Surrogate-model predictions

Crystal	System	Method	Remark	(1+/2+) defect level above the top of the valence band [eV]
4H-SiC	silver–germanium complex (Ag_{C}–Ge_{Si})	ML-HSE06	shallow levels aren't counted	0.39